formula, symmetry, case, method, result
BiSr2VO6 (bismuth strontium vanadium oxide), R-3, (3-2-12) surface, ML-r²SCAN, surface energy per unit area 0.48 J m-2
Cu2AlBr6 (copper aluminum bromide), C2/m, -, ML-r2SCAN+U+rVV10, elastic shear modulus 7.6 GPa